Machine-learning estimates, not calculations

Cmcm ScGe2(021) on P4mm BaTiO3(110) by ML-predicted r²SCAN+rVV10 (remark: this method failed a lab check: work of separation) => work of separation W_sep 1.21 J/m²
orthorhombic IrSi(011) with a tetragonal CuAu(101) overlayer by ML-predicted r²SCAN+rVV10 => work of separation W_sep 2.62 J/m²